According to ML-G0W0 with spin-orbit coupling, Cs₆Mg₇In₃Ag₃S₁₆ in C2/c, monoclinic has an estimated band gap of 3.7 eV.
According to an ML model of the study of a defect (r2SCAN, against HSE06's band edges), interstitial Ag in H10C8N13O11 in P-1 (remark: further charges may be stable) has a defect's formation energy in mid-gap, under the growth that favours it of 1.3 eV.